Approximate values from a learned model for known or invented materials:

| Compound | Space group | Method | Linear-in-k valence-band spin-splitting parameter [eV Å] |
|---|---|---|---|
| SrMg(CO3)2 | R-3 | ML-r²SCAN + spin-orbit coupling | 0.000 |
| Si₃₄H₂₀F₄O₂ | P-1 | ML-r²SCAN + spin-orbit coupling | 0.000 |
| K2Pb(OH)6 | R-3 | ML-r²SCAN + spin-orbit coupling | 0.000 |
| TaNbAg2Xe4F20 | I41/a | ML-r²SCAN + spin-orbit coupling | 0.000 |
| Ta₂Te₃Mo₄Se₉ | Pmmn | ML-r²SCAN + spin-orbit coupling | 0.000 |
| V₂O₅ | C2/m | ML-r²SCAN + spin-orbit coupling | 0.000 |
| AgNaTe₄ | P2/c | ML-r²SCAN + spin-orbit coupling | 0.000 |
| Sr₅PdSe₄ | I4/mmm | ML-r²SCAN + spin-orbit coupling | 0.000 |
| Sb₂O₃ | P2₁/m | ML-r²SCAN + spin-orbit coupling | 0.000 |
| LaBiO₂F₂ | P-1 | ML-r²SCAN + spin-orbit coupling | 0.000 |
| KTlSiSe₃ | Pm | ML-r²SCAN + spin-orbit coupling | 0.168 |
| Ba₃CaF₈ | I4/mmm | ML-r²SCAN + spin-orbit coupling | 0.000 |